{"formula": "Ta₂AgTe₄ bilayer", "xc": "ML-r2SCAN+rVV10", "remark": "this method failed a lab check", "work of separation [J/m²]": 0.422}